Estimated by a model fitted to DFT

With ML-estimated HSE06, we obtain for a Sr–Sn defect pair (Sr<sub>Hf</sub>–Sn<sub>Hf</sub>) in o-HfO<sub>2</sub> in Pca2<sub>1</sub> (remark: shallow levels aren't counted) an ε(+1/0) − E<sub>v</sub> of 0.66 eV.